# Estimates from a network trained on simulations for possibly hypothetical materials (not calculations)

Calculations on the rubidium gadolinium oxide RbGdO2 [R-3m, no. 166] with ML-DFT (r2SCAN) yield an ε_∞ of 3.59.
With ML-DFT (r2SCAN), we obtain for a dilute Mn impurity in Rh [Fm-3m, no. 225] a solution energy referenced to the solute's elemental chemical potential of -0.84 eV.
With ML-r2SCAN+rVV10, we obtain for amorphous B35Na32Si22Al11 oxide (remark: a learned potential made the glass) an energy of formation from the elements of -2.68 eV per atom.
With ML-DFT (r2SCAN), we obtain for a neutral V_Cs center in cesium tantalum arsenide CsTaAs2 [I-42d, no. 122] (Cs-rich conditions) a formation energy of 2.57 eV.
With ML-DFT (r2SCAN), we obtain for Zr3IrAg3Ge2 [P1] a bulk modulus K of 137 GPa.
With ML-r2SCAN on a learned potential's paths, we obtain for F_i diffusion in CrTaO4F3 [Cc, no. 9] (ion charge: 2, path: the easiest) a migration energy of 0.66 eV.
Calculations on Sr(HMoO4)2 [P2_1/c, no. 14] with ML-DFT (r2SCAN) yield a formation energy of -2.11 eV per atom.
Calculations on the (01-12) face of Rb3SnCs6 intermetallic [R-3, no. 148] with ML-DFT (r2SCAN) yield an E_surf of 0.08 J/m2.
With ML-r2SCAN+rVV10 with HSE06 band edges, we obtain for Se vacancy in CuInSeS [I212121] (in the growth that favours it most) (remark: further charges may be stable) a formation energy with the Fermi level at midgap of 1.17 eV.
With ML-r2SCAN+rVV10 with HSE06 band edges, we obtain for an Y_i center in Y4Te3O3 [Fddd, no. 70] (in the growth regime where the defect forms most readily) (remark: further charges may be stable) a formation energy with the Fermi level at midgap of 2.97 eV.
With ML-r2SCAN with HSE06 band edges, we obtain for Nb3Rh/GaN(000-1) (remark: this method failed a lab check) a Φ_Bn of 0.87 eV.
With ML-DFT (r2SCAN), we obtain for a-WMgSiON (24.8 at.% W, 4.2 at.% Mg, 1.2 at.% Si, 46.7 at.% O and 23 at.% N) (remark: a learned potential made the glass) a static relative permittivity ε_r of 14.6.
With ML-r2SCAN with HSE06 band edges, we obtain for N on S's site in Zn2SeS [P3m1] (remark: further charges may be stable) a charge-state transition level (0/−1) referenced to the VBM of 0.12 eV.
With ML-DFT (r2SCAN), we obtain for NbV5Fe4Ni4Au2 [P-3m1, no. 164] a modulus of elasticity in shear of 60 GPa.
Calculations on Cu2Rh3Pt4 intermetallic [C2/m, no. 12] with ML-DFT (r2SCAN) yield a Drude plasma energy ħΩ_p of 3.96 eV.
With ML-DFT (r2SCAN), we obtain for MgTiVN3 [P-6m2] a modulus of elasticity in shear of 182 GPa.
Calculations on SrTl on amorphous ZrO2 with 7 O/nm² between them with ML-DFT (r2SCAN) (remark: a learned potential made the glass; this method failed a lab check) yield an EWF of 3.93 eV.
Calculations on P63/mmc V2AlC(0001) on Fd-3m La2Zr2O7(110) with ML-r2SCAN+rVV10 with HSE06 band edges (remark: this method failed a lab check) yield a Φ_Bn of 1.55 eV.
With ML-r2SCANh, we obtain for the lithium molybdenum oxide LiMo2O5 [P2_1/c, no. 14] an estimated band gap of 1.03 eV.
Calculations on the a-DyNbO4/GaN interface with ML-r2SCAN with hybrid band edges (remark: a learned potential made the glass; this method failed a lab check; 4f levels left out) yield a ΔE_c (insulator relative to the semiconductor) of 1.11 eV.
With an ML model of a dielectric-dependent hybrid + spin-orbit coupling, we obtain for Y0.5Bi0.5Al0.25In0.75O3/YScO3 on PbSn0.5Ti0.5O3(001) (remark: this method failed a lab check) a VBM of the first layer relative to the second layer of 0.79 eV.
Calculations on EuSi2 on diamond(001) with ML-DFT (r2SCAN) yield an interface energy per unit area of 3.90 J/m2.
Calculations on TiSi6MoW [Cmc2_1, no. 36] with ML-DFT (r2SCAN) yield an estimated band gap of 0.00 eV.
Calculations on the beryllium zinc selenide Be2ZnSe3 [Cmc2_1, no. 36] with ML-DFT (r2SCAN) yield an electronic dielectric permittivity ε_el (r2SCAN meta-GGA) of 5.81.